| compound | space group | case | method | remark | result |
|---|---|---|---|---|---|
| Ag₂HgSnS₄ | P2, No. 3 | P interstitial defect (Pᵢ) | an ML model of the study of a defect (r2SCAN, against HSE06's band edges) | further charges may be stable | energy of formation of the defect with the Fermi energy at the gap centre, in the growth limit that favours it 1.71 eV |
| K₂Ag₂US₄ | C2/m, No. 12 | K-site Ba (Ba_{K}), growth conditions most conducive to defect formation | ML-r2SCAN with HSE06 band edges | further charges may be stable | energy of defect formation with the Fermi level at the gap centre 0.51 eV |
| BaAg₂S₂ | P3̄m1, No. 164 | Li interstitial defect (Liᵢ) | an ML model of the study of a defect (r2SCAN, against HSE06's band edges) | further charges may be stable | energy of formation of the defect with the Fermi energy at the gap centre, in the growth limit that favours it 0.66 eV |
| strontium selenite | P2₁/m, No. 11 | Sr-site Ni (Ni_{Sr}), growth conditions most conducive to defect formation | ML-r2SCAN with HSE06 band edges | further charges may be stable | energy of defect formation with the Fermi level at the gap centre 1.54 eV |
| Cu₂MgSiSe₂S₂ | Fmm2, No. 42 | Se-site N (N_{Se}), growth conditions most conducive to defect formation | ML-r2SCAN with HSE06 band edges | further charges may be stable | energy of defect formation with the Fermi level at the gap centre 2.02 eV |
| M-LiTa₃O₈ | - | Ta-site W (W_{Ta}), growth conditions most conducive to defect formation | ML-r2SCAN with HSE06 band edges | further charges may be stable | energy of defect formation with the Fermi level at the gap centre -0.57 eV |
| CaSnO3 | Pnma | Sb on Sn's site, in the growth that favours it most | ML-r2SCAN with HSE06 band edges | further charges may be stable | energy of defect formation with the Fermi level at the gap centre -1.22 eV |
| aluminium antimonide | P6₃mc, No. 186 | Al-site La (La_{Al}), growth conditions most conducive to defect formation | ML-r2SCAN+rVV10 with HSE06 band edges | further charges may be stable | energy of defect formation with the Fermi level at the gap centre 2.33 eV |
| potassium hexafluoroarsenate(V) | R3̄m, No. 166 | K-site Ba (Ba_{K}), growth conditions most conducive to defect formation | ML-r2SCAN with HSE06 band edges | further charges may be stable | energy of defect formation with the Fermi level at the gap centre -0.56 eV |
| ordered Na₁.₅Li₀.₅HfS₃ | C2/m, No. 12 | Hf-site Ir (Ir_{Hf}) | an ML model of the study of a defect (r2SCAN, against HSE06's band edges) | further charges may be stable | energy of formation of the defect with the Fermi energy at the gap centre, in the growth limit that favours it 0.88 eV |
| NaTl₂Ge₃Se₉ | Immm, No. 71 | Se-site Mg (Mg_{Se}), growth conditions most conducive to defect formation | ML-r2SCAN+rVV10 with HSE06 band edges | further charges may be stable | energy of defect formation with the Fermi level at the gap centre 1.77 eV |
| CdSnF₆ | R3̄, No. 148 | Cd-site In (In_{Cd}), growth conditions most conducive to defect formation | ML-r2SCAN with HSE06 band edges | further charges may be stable | energy of defect formation with the Fermi level at the gap centre -1.59 eV |
| Mg₂Zn₃Ni₃Te₈ | P4̄3m, No. 215 | missing Zn atom (v_{Zn}), growth conditions most conducive to defect formation | ML-r2SCAN+rVV10 with HSE06 band edges | further charges may be stable | energy of defect formation with the Fermi level at the gap centre 0.65 eV |
| MgZnGaSe3 | Cm | Ga vacancy, in the growth that favours it most | ML-r2SCAN with HSE06 band edges | further charges may be stable | energy of defect formation with the Fermi level at the gap centre 1.60 eV |
| silicon monoarsenide | C2/m, No. 12 | As-site Te (Te_{As}), growth conditions most conducive to defect formation | ML-r2SCAN+rVV10 with HSE06 band edges | further charges may be stable | energy of defect formation with the Fermi level at the gap centre 0.82 eV |
| MgCa₂S₃ | Cmc2₁, No. 36 | missing S atom (v_{S}), growth conditions most conducive to defect formation | ML-r2SCAN+rVV10 with HSE06 band edges | further charges may be stable | energy of defect formation with the Fermi level at the gap centre 0.51 eV |
| ordered Ga₀.₁₂₅Al₀.₈₇₅N | Cm, No. 8 | Al-site Mg (Mg_{Al}), growth conditions most conducive to defect formation | ML-r2SCAN with HSE06 band edges | further charges may be stable | energy of defect formation with the Fermi level at the gap centre 0.48 eV |
| zinc-blende ZnO | - | O-site H (H_{O}), growth conditions most conducive to defect formation | ML-r2SCAN with HSE06 band edges | further charges may be stable | energy of defect formation with the Fermi level at the gap centre 0.34 eV |
| MgAl2SiO6 | Pnma | interstitial Al, in the growth that favours it most | ML-r2SCAN with HSE06 band edges | further charges may be stable | energy of defect formation with the Fermi level at the gap centre 3.88 eV |
| Rb₄Tc₆S₁₃ | C2/c, No. 15 | H interstitial defect (Hᵢ) | an ML model of the study of a defect (r2SCAN+rVV10, against HSE06's band edges) | further charges may be stable | energy of formation of the defect with the Fermi energy at the gap centre, in the growth limit that favours it 1.37 eV |
| YBO2S | Cmc21 | Y vacancy, in the growth that favours it most | ML-r2SCAN with HSE06 band edges | further charges may be stable | energy of defect formation with the Fermi level at the gap centre 2.98 eV |
| C12H16N6O2 | C2/c | O vacancy, in the growth that favours it most | ML-r2SCAN+rVV10 with HSE06 band edges | further charges may be stable | energy of defect formation with the Fermi level at the gap centre 1.28 eV |
| tungstic oxide | Pbcm, No. 57 | W-site Nb (Nb_{W}) | an ML model of the study of a defect (r2SCAN, against HSE06's band edges, with one trapped carrier's self-interaction removed) | further charges may be stable | energy of formation of the defect with the Fermi energy at the gap centre, in the growth limit that favours it 1.36 eV |
| CaY₂O₄ | Fd3̄m, No. 227 | H interstitial defect (Hᵢ) | an ML model of the study of a defect (r2SCAN, against HSE06's band edges) | further charges may be stable | energy of formation of the defect with the Fermi energy at the gap centre, in the growth limit that favours it 1.08 eV |
| vanadium(IV) telluride | P6₃/mmc, No. 194 | vanadium on the Te site, growth conditions most conducive to defect formation | ML-r2SCAN+rVV10 with HSE06 band edges | further charges may be stable | energy of defect formation with the Fermi level at the gap centre 2.70 eV |
| SnTe3O8 | Ia-3 | Rh on Sn's site, in the growth that favours it most | ML-r2SCAN with HSE06 band edges | further charges may be stable | energy of defect formation with the Fermi level at the gap centre 0.25 eV |
| S | P3121 | Br on S's site, in the growth that favours it most | ML-r2SCAN+rVV10 with HSE06 band edges | further charges may be stable | energy of defect formation with the Fermi level at the gap centre 1.89 eV |
| BaO | P63mc | interstitial Ba | an ML model of the study of a defect (r2SCAN, against HSE06's band edges) | further charges may be stable | energy of formation of the defect with the Fermi energy at the gap centre, in the growth limit that favours it 1.28 eV |
| SiSnO₃ | P2₁/m, No. 11 | Sn on the Si site (Sn_{Si}), growth conditions most conducive to defect formation | ML-r2SCAN+rVV10 with HSE06 band edges | further charges may be stable | energy of defect formation with the Fermi level at the gap centre 1.16 eV |
| BaBi₂O₆ | P3̄1m, No. 162 | Li interstitial defect (Liᵢ) | an ML model of the study of a defect (r2SCAN, against HSE06's band edges) | further charges may be stable | energy of formation of the defect with the Fermi energy at the gap centre, in the growth limit that favours it -0.51 eV |
| Y₃CuGeS₇ | P6₃, No. 173 | Ge-site Sb (Sb_{Ge}), growth conditions most conducive to defect formation | ML-r2SCAN with HSE06 band edges | further charges may be stable | energy of defect formation with the Fermi level at the gap centre 1.31 eV |